Rough figures, taken from calculations and perturbed at random

According to approximate HSE06, Ga on Al's site next to N on O's site in α-Al2O3 in R-3c has a binding energy (positive if they attract) (Ga_Al(0) + N_O(-1) → Ga_Al–N_O(-1)) of 0.52 eV.